{"compound": "Ga5B5As8P2", "space_group": "C2221", "system": "(100)-oriented surface", "method": "ML-r2SCAN+rVV10", "VBM depth below vacuum [eV]": 5.27}
{"compound": "TlCuSe4 (thallium copper selenide)", "space_group": "Cm", "system": "(010)-oriented surface", "method": "ML-r2SCAN+rVV10", "VBM depth below vacuum [eV]": 4.68}
{"compound": "CuPS3", "space_group": "Ima2", "system": "(110) surface", "method": "ML-r2SCAN", "VBM depth below vacuum [eV]": 5.57}
{"compound": "C11H11NO5Zn", "space_group": "P-1", "system": "(100) surface", "method": "ML-r2SCAN", "VBM depth below vacuum [eV]": 6.06}
{"compound": "MgBeGeB5", "space_group": "Cmce", "system": "(100) surface", "method": "ML-r2SCAN", "VBM depth below vacuum [eV]": 4.55}
{"compound": "Be2CdZnO4 (beryllium cadmium zinc oxide)", "space_group": "Pmn21", "system": "(110)-oriented surface", "method": "ML-r2SCAN", "VBM depth below vacuum [eV]": 6.16}
{"compound": "Sr2ZnWO6", "space_group": "Fm-3m", "system": "(331) surface", "method": "ML-PBEsol", "VBM depth below vacuum [eV]": 5.38}
{"compound": "SrAs2O6", "space_group": "P21/c", "system": "(110)-oriented surface", "method": "ML-r2SCAN", "VBM depth below vacuum [eV]": 6.96}
{"compound": "CsYMgSe3 (cesium yttrium magnesium selenide)", "space_group": "Cmcm", "system": "(100)-oriented surface", "method": "ML-r2SCAN", "VBM depth below vacuum [eV]": 4.96}
{"compound": "CsTlGa2Te3 (cesium thallium gallium telluride)", "space_group": "C2/m", "system": "(10-1)-oriented surface", "method": "ML-r2SCAN+rVV10", "VBM depth below vacuum [eV]": 4.21}
{"compound": "Al2Ge2O7", "space_group": "Pnma", "system": "(101) surface", "method": "ML-r2SCAN", "VBM depth below vacuum [eV]": 7.99}
{"compound": "Ag2CdSnSe4 (silver cadmium tin selenide)", "space_group": "Pc", "system": "(010)-oriented surface", "method": "ML-r2SCAN+rVV10", "VBM depth below vacuum [eV]": 5.76}